Estimates, from a fitted model

For each compound: ML-estimated thermal conductivity [W/(cm K)]; ML-estimated polycrystalline bulk modulus [GPa]; ML-estimated average atomic volume [Å³]
Fe0.1Bi1.92Sb0.08Se3 | 0.0068, 37.9, 28
SrH2O2 | 0.081, 31.8, 12.0
Sc2CuTe4 | 0.0144, 51, 27
VMg2As2 | 0.0366, 68, 19.2
Nb1.8Mo1.2Pd2C | 0.108, 234, 14.0
Mg0.7Si0.3 | 0.060, 53, 21
TbSbS2O | 0.0194, 66, 20
IrLiSe2 | 0.0334, 65, 18.1
Na2Co2As12O21 | 0.0163, 37.6, 14.9
In1.6Ga0.4O3 | 0.090, 187, 12.3
MgSc2Ge2 | 0.145, 83, 19.5
Si2NiS4 | 0.0348, 46.7, 18.6
chromium diarsenide | 0.064, 121, 16.1
AlBiS3 | 0.0095, 37.8, 23
PdTiSb | 0.0309, 113, 18.4
Sr2CePtO6 | 0.0276, 138, 13.8
Ni2O | 0.239, 179, 10.0
Ag2SiAs2 | 0.0325, 71, 19.9
MgSn2Y2 | 0.130, 63, 26
zirconium tetrabromide | 0.0093, 10.6, 33
Ca3.44Tb0.56Bi3 | 0.0099, 41.4, 32
CoTmO2 | 0.052, 141, 12.4
Ba2.85Ca0.15Yb4O9 | 0.0231, 112, 15.9
Gd2PbS5 | 0.0102, 64, 23